ML estimates for known or invented materials (not first-principles results)

crystal; symmetry; functional; remark; result
ordered CaSnAs0.5P1.5; No. 5; ML-r2SCAN+rVV10; -; shear modulus 12.7 GPa
arsenene monolayer contacted by Sc (0001); -; ML-r2SCAN+rVV10 with HSE06 band edges; this method failed a lab check; ΦBn 1.18 eV
YIn3 on a c-BN (110) substrate; -; ML-r2SCAN with HSE06 band edges; this method failed a lab check; ΦBn 2.30 eV
Pd (001) on top of SrO (001); -; ML-r2SCAN+rVV10 with HSE06 band edges; -; ΦBn 2.67 eV